TmCu₂Si₂ (space group I4/mmm), Cu and Si on each other's sites, charge: 0
functional: ML-r²SCAN
total energy change on exchanging the positions of two nearby atoms: 1.59 eV